{"formula": "LiLaZr2N4", "sg": "P2", "xc": "ML-DFT (r2SCAN)", "predicted band gap including spin-orbit coupling [eV]": 0.82}
{"formula": "DyPdAu", "sg": "Pnma, #62", "xc": "ML-DFT (r2SCAN)", "optical reflectivity R at 650 nm [%]": 50.2}
{"formula": "TaAlBC", "sg": "Cmcm, #63", "xc": "ML-DFT-PBEsol", "net magnetization [μB/atom]": 0.000}
{"formula": "Im-3m Nb(110) on I41/a BaWO4(001)", "xc": "ML-r2SCAN+rVV10", "potential step due to the interface dipole [eV]": 1.69}
{"formula": "MgRuAl₄", "sg": "I4/mcm, #140", "xc": "ML-DFT (r2SCAN)", "average imaginary part of the interband relative permittivity (800–2500 nm)": 33.1}
{"formula": "orthorhombic CaBr₂ (010)/trigonal La₂O₂S (0001) interface", "xc": "ML-r2SCAN+rVV10", "minimum atom–atom distance between film and substrate [Å]": 2.31}
{"formula": "CsSeCN", "sg": "Pnma, #62", "xc": "ML-hybrid DFT (HSE06)", "predicted E_g (direct) [eV]": 5.11}
{"formula": "CaCu₅In₇", "sg": "P4̄m2, #115", "xc": "ML-DFT (r2SCAN)", "logarithmic derivative of the magnetic moment with respect to volume": 1.03}
{"formula": "BaPd₂SnS₄", "sg": "I4̄2m, #121", "xc": "ML-r2SCAN+rVV10", "theoretical density [g/cm³]": 5.53}
{"formula": "Pt6ZnIn", "sg": "P4/mmm", "xc": "ML-DFT (r2SCAN)", "optical reflectivity R at 650 nm [%]": 60.9}
{"formula": "ScAg3Zn2", "sg": "Ibca", "xc": "ML-DFT (r2SCAN)", "maximum plasma energy ħω_p [eV]": 5.27}
{"formula": "Zr₆Ti₃Bi₃C₂S₄", "sg": "C2, #5", "xc": "ML-r2SCAN+rVV10", "DOS at the Fermi level (SOC included) [per eV per atom]": 0.424}
{"formula": "Mg₂Ir₂Ga", "sg": "P4/mbm, #127", "xc": "ML-DFT (r2SCAN)", "optical reflectivity R at 650 nm [%]": 51.2}
{"formula": "Ba₃MgOs₂O₉", "sg": "P6₃/mmc, #194", "case": "at T = 300 K", "xc": "ML-DFT (r2SCAN)", "heat-carrier mean free path (median) [nm]": 30.3}
{"formula": "ZrP2", "sg": "P4/nmm", "xc": "ML-DFT (r2SCAN)", "total solar absorptance of an opaque surface [%]": 45.2}
{"formula": "CaRh3Sn2", "sg": "P6/mmm", "xc": "ML-DFT (r2SCAN)", "reflectivity at the dip [%]": 43.7}